MgCO3 in P63/mmc, (11-22) face; ML-r2SCAN; valence band maximum below the vacuum level: 6.6 eV
CrOF in Pmn21, (010) face; ML-r²SCAN+U+rVV10; valence band maximum below the vacuum level: 6.7 eV
KUTaO6 in P21/c, (100) face; ML-r2SCAN; valence band maximum below the vacuum level: 5.1 eV
K2ZrAs2 in Ibam, (010) surface; ML-r2SCAN; valence band maximum below the vacuum level: 2.8 eV
Ca2MgBeTe4 in P321, (11-21) face; ML-r²SCAN+rVV10; valence band maximum below the vacuum level: 5.2 eV
Sn7SiO16 in Immm, (100) surface; ML-r2SCAN; valence band maximum below the vacuum level: 7.7 eV
Eu2Sr2O5 in P21/c, (001) face; ML-r2SCAN; valence band maximum below the vacuum level: 3.6 eV
Ca3Ni2O6 in R-3c, (11-20) face; ML-r²SCAN+U; valence band maximum below the vacuum level: 3.7 eV